Calculated results with some random noise added

approximate HSE06 gives a complex of fluorine at an oxygen site and a missing silicon atom in hafnon (HfSiO4) (remark: F_O–v_Si(+1) can rearrange into a lower defect; the host may rearrange around F_O–v_Si(+1); the host may rearrange around F_O–v_Si(0); F_O–v_Si can rearrange into a lower defect) a transition level above valence band (+1/0) of 2.39 eV.
approximate HSE06 predicts that a complex of N occupying one S site and a single W vacancy at nearest-neighbour separation in 2H-WS2 (remark: N_S–v_W(-3) may not be converged; v_W(-3) may not be converged) has a binding energy with the Fermi level at the conduction band's bottom of -1.09 eV.
approximate r2SCAN gives mobile interstitial Mn, q = +2 in ZnO (space group P63mc) (wurtzite, unpaired electrons: 5) a rate-limiting migration barrier (in all three dimensions) of 0.54 eV.
approximate HSE06 predicts that one Li atom in place of a host Al atom with one S atom in place of a host N atom as its nearest neighbour in 2H-AlN has an energy released by the reaction Li_Al(-2) + S_N(+1) → Li_Al–S_N(-1) of 1.85 eV.